1. a-Co61Mo5P18Si16: ML-r²SCAN (remark: a learned potential made the glass) E_form -0.22 eV per atom
2. TiTcFeSb (F-43m), interstitial Ti (Ti_i): ML-r2SCAN with HSE06 band edges (remark: further charges may be stable) (+/0) level relative to the valence band maximum 0.95 eV
3. tetragonal Co2B(110) on top of hexagonal perovskite Ba5Nb4O15(0001): ML-r2SCAN+rVV10 with HSE06 band edges (remark: this method failed a lab check) electron barrier height 0.34 eV
4. Cs2IrTe3 (Cmcm): ML-r2SCAN+rVV10 formation enthalpy -0.66 eV per atom
5. AlAs (P63mc), (11-20)-oriented surface, from the bulk band edges: ML-r2SCAN+rVV10 VBM depth below vacuum 5.55 eV
6. Cs4Au8Ga (C2/m), (10-1)-oriented surface: ML-r²SCAN electron work function 2.53 eV
7. MgTe (P63mc), H interstitial defect (H_i): an ML model of the study of a defect (r2SCAN, against HSE06's band edges) (remark: further charges may be stable) energy of formation of the defect with the Fermi energy at the gap centre, in the growth limit that favours it 1.94 eV
8. SrHgZn4 (P-6m2), (11-20)-oriented surface: ML-r²SCAN E_surf 0.78 J/m²